SrCaNb3InO8 in P3, at 300 K by ML-r2SCAN -> phonon frequency below which 90% of the heat is carried 233 cm^-1
Cs2Ag2PaTe4 in C2/m, at 300 K by ML-r²SCAN+rVV10 -> phonon frequency below which 90% of the heat is carried 68.8 cm^-1
CsCr5S8 in C2/m, at 300 K by ML-r2SCAN -> phonon frequency below which 90% of the heat is carried 187 cm^-1
C16H10I2O2 in C2/c, at 300 K by ML-r²SCAN+rVV10 -> phonon frequency below which 90% of the heat is carried 132 cm^-1
YAsS4 in P-1, at 300 K by ML-r²SCAN+rVV10 -> phonon frequency below which 90% of the heat is carried 101 cm^-1
Er2SiO4Se in Pbcm, at 300 K by ML-r2SCAN -> phonon frequency below which 90% of the heat is carried 245 cm^-1
Rb2K2TeO5 in P3, at 300 K by ML-r2SCAN -> phonon frequency below which 90% of the heat is carried 156 cm^-1
BaLiSn7P11 in P1, at 300 K by ML-r2SCAN -> phonon frequency below which 90% of the heat is carried 96 cm^-1